Surrogate-model predictions

## monoclinic zirconium oxide, Zr self-interstitial neighboring a Si-for-Zr substitution
surrogate DFT-HSE06 results
remark: shallow levels aren't counted
charge-state transition level (2+/0) referenced to the VBM: 4.2 eV

## wurtzite aluminium nitride (space group P6_3mc, hexagonal), Cr in an interstitial position neighboring a C-for-N substitution
surrogate DFT-HSE06 results
remark: shallow levels aren't counted
charge-state transition level (0/1−) referenced to the VBM: 4.72 eV

## monoclinic HfO2 (space group P21/c), N on O's site next to interstitial K
ML-estimated DFT-HSE06 results
remark: shallow levels aren't counted
charge-state transition level (3+/2+) referenced to the VBM: 1.45 eV

## alpha-aluminium oxide, Ca-for-Al substitution neighboring a Ba-for-Al substitution
ML-estimated DFT-HSE06 results
remark: shallow levels aren't counted
charge-state transition level (0/1−) referenced to the VBM: 1.63 eV